Crystal  Space group  Case  Theory  Remark  Result
Y2PtGa2  #12  -  ML-r²SCAN  -  enthalpy of formation -1.00 eV atom⁻¹
CaHfS3  Pnma  Nb on Hf's site  ML-HSE06  further charges may be stable  (0/-) CTL above the VBM 1.75 eV
ZnGeP2(110) [I-42d]/BaSiN2(010) [Cmce]  -  -  ML-r2SCAN+rVV10  this method failed a lab check  work of separation (WoS) 0.54 J/m²
interface between VIr and Si(111), with Cl segregation  -  -  ML-r²SCAN  -  interfacial energy σ 0.07 J/m²